Machine-learning estimates, not calculations

Q: What does ML-estimated r2SCAN+rVV10 give for cubic Sc3InN(110) deposited on tetragonal AgInSe2(101) (remark: this method failed a lab check: work of separation)?
A: The work per unit area to separate the interface into two free surfaces is 2.21 J/m².

Task: estimate the ML-estimated r2SCAN+rVV10 result for cubic CaSe(100) deposited on tetragonal AgGaS2(101).
Answer: work per unit area to separate the interface into two free surfaces 0.53 J/m²

Q: What does ML-estimated r2SCAN+rVV10 give for cubic LuS(100) deposited on cubic PdGa(100)?
A: The work per unit area to separate the interface into two free surfaces is 1.78 J/m².

Q: What does ML-estimated r2SCAN+rVV10 give for orthorhombic PtSi(011) deposited on tetragonal BaMoO4(101) (remark: this method failed a lab check: work of separation)?
A: The work per unit area to separate the interface into two free surfaces is 0.83 J/m².

Task: estimate the ML-estimated r2SCAN+rVV10 result for cubic Rh2P(111) deposited on orthorhombic SrCaSi(100) (remark: this method failed a lab check: work of separation).
Answer: work per unit area to separate the interface into two free surfaces 1.83 J/m²

Q: What does ML-estimated r2SCAN+rVV10 give for tetragonal TiGa3(101) deposited on hexagonal Pt2Ge(11-21)?
A: The work per unit area to separate the interface into two free surfaces is 3.07 J/m².

Q: What does ML-estimated r2SCAN+rVV10 give for cubic ThTe(100) deposited on tetragonal YSi2(103)?
A: The work per unit area to separate the interface into two free surfaces is 3.06 J/m².

Q: What does ML-estimated r2SCAN+rVV10 give for rhombohedral PtTe(0001) deposited on cubic Co2FeAl(100)?
A: The work per unit area to separate the interface into two free surfaces is 2.21 J/m².

Task: estimate the ML-estimated r2SCAN+rVV10 result for cubic ScAs(100) deposited on cubic LuPd(100).
Answer: work per unit area to separate the interface into two free surfaces 1.97 J/m²

Task: estimate the ML-estimated r2SCAN+rVV10 result for cubic VN(100) deposited on monoclinic TiO(20-1).
Answer: work per unit area to separate the interface into two free surfaces 3.59 J/m²

Q: What does ML-estimated r2SCAN+rVV10 give for rhombohedral Ni3S2(10-11) deposited on cubic LaPd3(110)?
A: The work per unit area to separate the interface into two free surfaces is 2.14 J/m².

Q: What does ML-estimated r2SCAN+rVV10 give for an AgMg(110) coating on HfC(110) (remark: this method has passed no lab check, and failed one on pairs that react)?
A: The reversible work per unit area to separate the interface into two free surfaces is 2.77 J/m².

Q: What does ML-estimated r2SCAN+rVV10 give for a Rh(111) coating on V-terminated V3Si(111) (remark: this method has passed no lab check, and failed one on pairs that react)?
A: The reversible work per unit area to separate the interface into two free surfaces is 5.35 J/m².

Q: What does ML-estimated r2SCAN+rVV10 give for Fm-3m Ir2P(110) on I4/mmm Na2HgO2(001) (remark: this method failed a lab check: work of separation)?
A: The work per unit area to separate the interface into two free surfaces is 0.48 J/m².

Q: What does ML-estimated r2SCAN+rVV10 give for Immm Na2PtO2(001) on Pnma GeSe(100)?
A: The work per unit area to separate the interface into two free surfaces is 0.54 J/m².

Q: What does ML-estimated r2SCAN+rVV10 give for cubic LaRh2(100) deposited on tetragonal ZnGa2Se4(100) (remark: this method failed a lab check: work of separation)?
A: The work per unit area to separate the interface into two free surfaces is 2 J/m².